Estimates for ideal, clean interfaces

[ML-estimated r2SCAN+rVV10] HoTe(100) grown on TlBiS2(0001) (remark: this method failed a lab check: work of separation): ideal work of separation (W_sep) = 0.5 J/m^2
[ML-estimated r2SCAN+rVV10] Pt2Si(101) grown on TiSi(210): ideal work of separation (W_sep) = 2.7 J/m^2
[ML-estimated r2SCAN+rVV10] ZrB2(11-20) grown on BaO(100) (remark: this method failed a lab check: work of separation): ideal work of separation (W_sep) = 1.5 J/m^2
[ML-estimated r2SCAN+rVV10] cubic GeTe(111) grown on GeSb2Te4(0001): ideal work of separation (W_sep) = 0.5 J/m^2
[ML-estimated r2SCAN+rVV10] In(110) grown on NbP(103): ideal work of separation (W_sep) = 1.5 J/m^2
[ML-estimated r2SCAN+rVV10] RbCl(100) grown on BaSe(100): ideal work of separation (W_sep) = 0.6 J/m^2
[ML-estimated r2SCAN+rVV10] Cd(0001) grown on LaCuO3(10-14): ideal work of separation (W_sep) = 1.4 J/m^2
[ML-estimated r2SCAN+rVV10] Fm-3m Co2MnSn(111) on P21/c TaON(100) (remark: this method failed a lab check: work of separation): ideal work of separation (W_sep) = 2.1 J/m^2
[ML-estimated r2SCAN+rVV10] Nb2AlC(0001) grown on Cu(111): ideal work of separation (W_sep) = 4.5 J/m^2
[ML-estimated r2SCAN+rVV10] Cu(111)/LaAlO3(11−20) (rhombohedral perovskite structure) (remark: this method failed a lab check: a work of adhesion's change between two substrates): separation work = 1 J/m^2
[ML-estimated r2SCAN+rVV10] PtIn2(110) grown on V2AlC(10-10): ideal work of separation (W_sep) = 1.6 J/m^2
[ML-estimated r2SCAN+rVV10] TaC(100) grown on BaS3(001) (remark: this method failed a lab check: work of separation): ideal work of separation (W_sep) = 0.8 J/m^2
[ML-estimated r2SCAN+rVV10] Ti3O(0001) grown on Ag(111): ideal work of separation (W_sep) = 3.5 J/m^2
[ML-estimated r2SCAN+rVV10] Cr3C2(001) grown on SrMoO4(001) (remark: this method failed a lab check: work of separation): ideal work of separation (W_sep) = 2 J/m^2
[ML-estimated r2SCAN+rVV10] Pnma CaTiO3(001) on Pnma SrTa2O6(100): ideal work of separation (W_sep) = 2.3 J/m^2
[ML-estimated r2SCAN+rVV10] Pt(110) grown on Ru2B3(10-10): ideal work of separation (W_sep) = 4.5 J/m^2
[ML-estimated r2SCAN+rVV10] P21/m NbSe3(001) on Pnma NiGe(011): ideal work of separation (W_sep) = 0.9 J/m^2
[ML-estimated r2SCAN+rVV10] FePd(001) grown on SrTiO3(110) (remark: this method failed a lab check: work of separation): ideal work of separation (W_sep) = 1.9 J/m^2
[ML-estimated r2SCAN+rVV10] MgO(100) grown on KO(010): ideal work of separation (W_sep) = 0.4 J/m^2
[ML-estimated r2SCAN+rVV10] P4/nmm BaHBr(001) on P42/mnm MgSb2O6(100): ideal work of separation (W_sep) = 0.8 J/m^2
[ML-estimated r2SCAN+rVV10] Co2FeSi(111) grown on RuB2(100): ideal work of separation (W_sep) = 4.5 J/m^2
[ML-estimated r2SCAN+rVV10] KH(100) grown on cubic ZnS(100): ideal work of separation (W_sep) = 0.9 J/m^2
[ML-estimated r2SCAN+rVV10] Ge(111) grown on t-HfO2(100): ideal work of separation (W_sep) = 1 J/m^2
[ML-estimated r2SCAN+rVV10] Al3Sc(111)/Ca-ended CaTiO3(010) (orthorhombic perovskite structure) (remark: this method failed a lab check: a work of adhesion's change between two substrates): separation work = 1.1 J/m^2